Output of a DFT surrogate for materials that may not exist (not first-principles results):

We ran ML-r2SCAN meta-GGA on Sc6Ti3Al5Zn2Ga4 [P3, No. 143] and found that its minimum unscreened plasma energy over polarizations is 1.67 eV.
When the Cu (111) [Fm-3m]/CaSnO3 (10-14) [R-3] interface is calculated with ML-r²SCAN+rVV10, the interface dipole potential is 0.51 eV.
We ran ML-r2SCAN meta-GGA on ScPt5Zn4 [P4/mmm, No. 123] and found that its reflectance at a wavelength of 650 nm is 62.5 %.
We ran ML-r2SCAN meta-GGA on SrPdZn [P63/mmc, No. 194] and found that its g(EF) is 0.408 per eV per atom.